Surrogate-model predictions

Formula & Space group & Case & Theory & Result \\
\hline
wurtzite BeO & P63mc & nearest-neighbour pair of one Li atom in an interstitial position and Cl occupying one O site & ML-HSE06 & binding energy of the 0 complex 2.13 eV \\
bixbyite In2O3 & Ia-3 & Si at an In site beside substitutional Nb on the In sublattice & surrogate HSE06 & energy lowering upon pairing, Nb_In(+2) + Si_In(+1) → Nb_In–Si_In(+3) -0.08 eV \\
diamond cubic silicon & Fd-3m, no. 227 & complex formed by interstitial Cu and interstitial vanadium & ML-estimated hybrid DFT (HSE06) & binding energy (positive if they attract) (between neutral defects) 0.93 eV \\
β-Si3N4 & P63/m & first-neighbour pair formed by the Cr_i defect and the Sr-on-Si substitution & ML-HSE06 & binding energy (positive if they attract) (between neutral defects) 4.88 eV \\
hexagonal La2O3 & P-3m1 & P on O's site next to interstitial Cl & ML-predicted HSE06 & energy released by the reaction P_O(+5) + Cl_i(+1) → P_O–Cl_i(+6) 0.43 eV \\
cubic GaAs & - & first-neighbour pair formed by interstitial H and the Li interstitial & estimated HSE06 & binding energy for E_F pinned at mid-gap 0.34 eV \\
wurtzite ZnO & - & C on O's site next to interstitial H & ML-predicted HSE06 & binding energy of the complex formed via C_O(+2) + H_i(+1) → C_O–H_i(+3) -0.4 eV \\
theta-Al2O3 & - & interstitial Fe adjacent to interstitial Cr & ML-estimated HSE06 & binding energy (positive if they attract) (Cr_i(+1) + Fe_i(+1) → Cr_i–Fe_i(+2)) -0.07 eV \\
cubic diamond (C) & - & substitutional Sc impurity complexed with a substitutional vanadium impurity & ML-predicted DFT-HSE06 & Eb (neutral defects, positive = bound) 3.3 eV \\
bulk 2H-WS2 & - & substitutional Se on the S sublattice paired with a W atom occupying a S site & ML-HSE06 & binding energy (attraction positive) for Se_S(0) + W_S(0) → Se_S–W_S(0) -0.06 eV \\
monoclinic HfO2 & - & one Si atom in place of a host Hf atom directly beside the C interstitial & surrogate HSE06 & Fermi-level-dependent binding energy at the conduction band's bottom 0.45 eV \\
monoclinic ZrO2 & - & Cu at an interstitial site next to a single O vacancy & surrogate HSE06 & binding energy associated with v_O(-1) + Cu_i(-1) → v_O–Cu_i(-2) 1.23 eV \\
zinc-blende InP & - & Li_In-Fe_i pair & surrogate HSE06 & binding energy (positive if they attract) (Fermi level at the conduction band's bottom) 0.81 eV \\
2H-WSe2 & P63/mmc & complex of Hf in place of one W atom and interstitial F & ML-estimated HSE06 & energy lowering upon pairing, Hf_W(-2) + F_i(-1) → Hf_W–F_i(-3) -0.52 eV \\
BN & F-43m & vacancy on the N site beside Na replacing a B atom & ML-estimated HSE06 & equilibrium binding energy at the conduction band's bottom 2.43 eV \\
cubic BAs & - & nearest-neighbor pair of a Na interstitial and Sb on the B site & ML-HSE06 & binding energy when E_F lies at the conduction band's bottom 0.46 eV \\
α-quartz SiO2 & - & nearest-neighbour pair of Cd occupying one Si site and a single H interstitial & surrogate HSE06 & binding energy for Cd_Si(-2) + H_i(+1) → Cd_Si–H_i(-1) 3.45 eV \\
β-Ga2O3 & - & single H interstitial next to the Cl_i defect & ML-estimated HSE06 & binding energy of the complex formed via Cl_i(-1) + H_i(+1) → Cl_i–H_i(0) 1.05 eV \\
4H-SiC & P63mc & Ge at a site normally held by Si adjacent to the Sn_C substitutional defect & ML-HSE06 & binding energy of the 0 complex -0.18 eV \\
Hf0.5Zr0.5O2 in hafnia's polar orthorhombic form, with Hf and Zr in alternate (001) planes & - & Lu substituting for Hf adjacent to the Sr_Hf substitutional defect & ML-HSE06 & binding energy (positive if they attract) (Lu_Hf(-1) + Sr_Hf(-2) → Lu_Hf–Sr_Hf(-3)) -0.33 eV \\
zircon-type HfSiO4 & - & Ge on Hf's site next to S on O's site & ML-predicted HSE06 & binding energy of the complex formed via Ge_Hf(0) + S_O(0) → Ge_Hf–S_O(0) 1.29 eV \\
sphalerite-type CdTe & - & Mo-on-Cd substitution paired with P on the Te sublattice at nearest-neighbour distance & estimated HSE06 & pair binding energy for a Fermi level at the conduction band's bottom 0.19 eV \\
wurtzite AlN & P63mc & Sc at a site normally held by Al next to Nb substituting for Al & ML-predicted HSE06 & complex binding energy, Nb_Al(+2) + Sc_Al(0) → Nb_Al–Sc_Al(+2) 0.09 eV \\
zinc-blende ZnSe & - & B occupying one Zn site and O at an interstitial site side by side & surrogate HSE06 & fixed-charge binding energy (q = +1) 0.49 eV \\